Output of a DFT surrogate.

BiPtBa$_2$N (P4/mmm), (110) face
functional: ML-r²SCAN
E$_{surf}$: 0.5 J m-2

Ga$_3$InCaS$_7$ (P1), (20-1) face
functional: ML-r2SCAN+rVV10
E$_{surf}$: 0.6 J m-2

Ga$_4$BaSe$_2$S$_6$ (P3m1), (10-10) face
functional: ML-r2SCAN+rVV10
E$_{surf}$: 0.5 J m-2

Pd$_5$Ga$_3$Zn$_2$Al$_{10}$Sc$_{20}$ (C2/m), (101) face
functional: ML-DFT-LDA
E$_{surf}$: 1.7 J m-2

Zn$_7$Mg$_6$TlTe$_7$Se$_7$ (R3), (01-12) face
functional: ML-r²SCAN
E$_{surf}$: 0.4 J m-2

Au$_4$Ca$_3$NaF$_{17}$ (P-4m2), (112) face
functional: ML-r2SCAN+rVV10
E$_{surf}$: 0.5 J m-2

Ag$_7$Mn (Fm-3m), (111) face
functional: ML-r²SCAN
E$_{surf}$: 1.0 J m-2

Pt$_7$OsRu$_8$TiSc$_{15}$ (C2/m), (101) face
functional: ML-GGA-PBEsol
E$_{surf}$: 2.2 J m-2

CsSc$_{18}$N$_6$Se$_5$O$_{18}$ (P3), (0001) face
functional: ML-r²SCAN
E$_{surf}$: 0.1 J m-2

Cu$_7$Ca$_6$C$_2$Se$_4$S$_4$ (P31m), (0001) face
functional: ML-r²SCAN
E$_{surf}$: 0.5 J m-2

Ag$_5$Pd$_6$As (Pmmm), (100) face
functional: ML-r²SCAN
E$_{surf}$: 1.2 J m-2

Cu$_5$Na$_8$O$_{10}$ (Cm), (001) face
functional: ML-r²SCAN
E$_{surf}$: 0.5 J m-2